According to ML-r²SCAN, the TaPt3–Ga2AsP(110) interface has an energy per unit interface area of 0.9 J m-2. According to ML-r²SCAN, the VP4–InGaP2(001) interface has an energy per unit interface area of 1.0 J m-2. According to ML-r²SCAN, ZrN on InGaAs2(001) has an energy per unit interface area of 1.3 J m-2. According to ML-r²SCAN, the VPt–BAs(001) interface has an energy per unit interface area of 1.2 J m-2. At the ML-r²SCAN level, the Ta3B4–CdS(0001) interface shows an energy per unit interface area of 1.1 J m-2. According to ML-r²SCAN, LaCu2 on Si(001), with segregated Mo has an energy per unit interface area of -0.1 J m-2. At the ML-r²SCAN level, the AuCu–Ga2AsSb(001) interface shows an energy per unit interface area of 0.6 J m-2. At the ML-r²SCAN level, the Tm–α-Ga2O3(0001) interface shows an energy per unit interface area of -7.1 J m-2. At the ML-r²SCAN level, YIn on ZnSe(001) shows an energy per unit interface area of -1.5 J m-2. According to ML-r²SCAN, the ScIn3–Si(110) interface has an energy per unit interface area of 0.7 J m-2. According to ML-r²SCAN, the Hf5Sn3–AlGaN2(000-1) interface has an energy per unit interface area of 0.2 J m-2. At the ML-r²SCAN level, the AuCu3–BAs(001) interface shows an energy per unit interface area of 1.0 J m-2. According to ML-r²SCAN, the TiZn3–Ge(111) interface has an energy per unit interface area of 0.6 J m-2. At the ML-r²SCAN level, the ScSn2–Si(001) interface shows an energy per unit interface area of 0.6 J m-2. According to ML-r²SCAN, RuB2 on diamond(110) has an energy per unit interface area of 4.2 J m-2. According to ML-r²SCAN, the AuGa–AlGaAs2(110) interface has an energy per unit interface area of 0.7 J m-2. At the ML-r²SCAN level, RuB2 on BeTe(110) shows an energy per unit interface area of 1.7 J m-2. At the ML-r²SCAN level, V2Ga5 on ZnS(001) shows an energy per unit interface area of 1.0 J m-2. According to ML-r²SCAN, the ScPt3–GaAs(001) interface has an energy per unit interface area of 0.6 J m-2. At the ML-r²SCAN level, the W5Si3–GaN(000-1) interface shows an energy per unit interface area of 1.9 J m-2. According to ML-r²SCAN, the YS–Si(001) interface has an energy per unit interface area of 0.7 J m-2. According to ML-r²SCAN, NiAl on CdS(10-10) has an energy per unit interface area of 1.1 J m-2. At the ML-r²SCAN level, ScP on AlAs(001) shows an energy per unit interface area of 0.9 J m-2. According to ML-r²SCAN, the Nb3Te4–Si(001) interface has an energy per unit interface area of 1.0 J m-2. According to ML-r²SCAN, YPt2 on BP(001) has an energy per unit interface area of 0.8 J m-2. At the ML-r²SCAN level, TiGe2 on AlP(110) shows an energy per unit interface area of 1.1 J m-2. According to ML-r²SCAN, the Zr3Au–AlGaN2(0001) interface has an energy per unit interface area of -0.4 J m-2. According to ML-r²SCAN, ScNi2 on 6H-SiC(000-1) has an energy per unit interface area of 1.1 J m-2. At the ML-r²SCAN level, the YS–AlP(001) interface shows an energy per unit interface area of 0.4 J m-2. At the ML-r²SCAN level, LaH2 on Ge(110) shows an energy per unit interface area of -0.2 J m-2. According to ML-r²SCAN, the LaSi–InAlAs2(110) interface has an energy per unit interface area of -0.6 J m-2. At the ML-r²SCAN level, the Ti2N–BAs(001) interface shows an energy per unit interface area of 1.1 J m-2.